Machine-learning estimates, not calculations

Within surrogate HSE06, the nearest-neighbour configuration of the C_i defect and substitutional Ca on the Al site in wurtzite AlN [P63mc] is found to have a pair binding energy (Ca_Al(-1) + C_i(+4) → Ca_Al–C_i(+3)) of 3.36 eV.

Within estimated r2SCAN, F migration by the vacancy mechanism in SiO2 [P3221] (α-quartz, on O's site, paired with a vacancy of O, charge +3) is found to have a long-range migration barrier of 3.33 eV.

Calcium replacing a silicon atom next to germanium in place of one silicon atom in β-Si3N4 was studied in ML-estimated HSE06, where its binding energy when E_F lies at the conduction band's bottom equals -1.33 eV.

La_i with charge +3 in SiGe (ordered zinc-blende) was studied in ML-r2SCAN, where its rate-limiting migration barrier equals 1.59 eV.

A vacancy of Si next to interstitial F in 3C-SiC [F-43m] was studied in estimated HSE06, where its complex binding energy with E_F at the conduction band's bottom equals 1.77 eV.

Within surrogate HSE06, Al substituting for Zn with the K interstitial as its nearest neighbour in zinc-blende ZnS is found to have a pair binding energy (Al_Zn(+1) + K_i(+1) → Al_Zn–K_i(+2)) of -0.35 eV.

Within ML-predicted HSE06, Cu in place of one Ga atom next to a W atom occupying a Ga site in zinc-blende GaAs is found to have a neutral complex dissociation energy of 1.79 eV.

Within ML-HSE06, a N_i interstitial beside a Sn atom occupying a Ga site in wurtzite GaN is found to have a reaction energy gain for Sn_Ga(+1) + N_i(+1) → Sn_Ga–N_i(+2) of -0.98 eV.

Ru interstitial, q = +1 in rhombohedral YOF was studied in estimated r2SCAN, where its hopping barrier for long-range diffusion equals 1.98 eV.

Within ML-HSE06, P on O's site next to interstitial Zn in wurtzite ZnO (remark: shallow levels aren't counted) is found to have a location of ε(+2/+1) above the valence band edge of 0.45 eV.

Zr_i in charge state +3 in SnO2 [P42/mnm] (rutile) was studied in ML-estimated HSE06, where its kinetic barrier to long-range diffusion equals 1.2 eV.

Within surrogate HSE06, the Mo_Hf-Si_O pair in HfO2 [Pca21] is found to have a binding energy of the complex formed via Mo_Hf(0) + Si_O(0) → Mo_Hf–Si_O(0) of 2.07 eV.

A complex of interstitial iron and an extra, interstitial hydrogen atom in cuprite Cu2O was studied in ML-predicted HSE06 (remark: shallow levels aren't counted), where its E_C − ε(+1/0) equals 0.66 eV.

Re on the C site paired with a C vacancy in rock-salt TaC was studied in ML-r2SCAN, where its rate-limiting migration barrier equals 4.35 eV.

Within surrogate HSE06, selenium substituting for oxygen next to zinc on the aluminum site in α-Al2O3 [R-3c] (remark: shallow levels aren't counted) is found to have a transition level above valence band (+4/+3) of 0.1 eV.

Al on Si's site next to Lu on Si's site in silicon was studied in ML-estimated HSE06, where its binding energy (positive if they attract) (Al_Si(-1) + Lu_Si(0) → Al_Si–Lu_Si(-1)) equals 0.42 eV.

As on Si's site next to Ga on O's site in orthorhombic Si2N2O was studied in ML-predicted HSE06, where its binding energy of the -3 complex equals 0.45 eV.

Re on B's site next to Zn on B's site in bulk hexagonal BN was studied in estimated HSE06, where its pair binding energy for a Fermi level at mid-gap equals 1.55 eV.

The O_Te-Sr_Zn complex in ZnTe [F-43m] was studied in ML-HSE06, where its binding energy with the Fermi level at the valence band's top equals 0.82 eV.

Within ML-predicted r2SCAN meta-GGA, vanadium hopping between interstitial positions in zinc-blende CdTe (q=+2) is found to have a migration barrier of 0.99 eV.

Within ML-estimated HSE06, a nearest-neighbor pair of substitutional Ge on the Zn sublattice and C in place of one Se atom in zinc-blende ZnSe is found to have a pair binding energy for a Fermi level at mid-gap of 2.31 eV.

Within surrogate HSE06, the Cl_S substitutional defect as a nearest neighbour of a single K atom replacing Mo in molybdenite (MoS2) [P63/mmc] (remark: shallow levels aren't counted) is found to have a thermodynamic charge transition level (0/-1) from the valence band of 0.45 eV.

A nearest-neighbor pair of tellurium in place of one oxygen atom and beryllium on the zirconium site in monoclinic ZrO2 was studied in ML-predicted HSE06 (remark: shallow levels aren't counted), where its ε(0/-2) referenced to the valence band edge equals 2.63 eV.

Se on O's site next to interstitial Li in monoclinic Ga2O3 was studied in surrogate HSE06 (remark: shallow levels aren't counted), where its +5/+3 thermodynamic level below the CBM equals 3.74 eV.